ML-r2SCAN predicts that a-CoSiP (atomic ratio Co:Si:P = 65:11:24) (remark: a learned potential made the glass) has a material density of 7.40 g/cm^3.
ML-r2SCAN+rVV10 gives amorphous Ge20Te66Se14 (remark: a learned potential made the glass) a material density of 5.25 g/cm^3.
ML-r2SCAN+rVV10 gives amorphous Si54Co46 oxynitride with 38% N (remark: a learned potential made the glass) a material density of 3.68 g/cm^3.
ML-r2SCAN+rVV10 predicts that melt-quenched amorphous Zn–Hf–O (40.2 at.% Zn, 6.5 at.% Hf and 53.3 at.% O) (remark: a learned potential made the glass) has a material density of 6.32 g/cm^3.